A fitted model's guesses for materials that may not exist (not first-principles results).

Crystal, Symmetry, Theory, Remark, Highest zone-center phonon [cm⁻¹]
Nd3Y2As5, #220, ML-r2SCAN, without LO-TO splitting, 188
TaBe6Cu6BO13, #9, ML-r2SCAN, without LO-TO splitting, 1034
Ba3Ca9Au2N10, C2/m, ML-r2SCAN, without LO-TO splitting, 621
Na2Be2ZnTe2O10, #2, ML-HSEsol, without LO-TO splitting, 951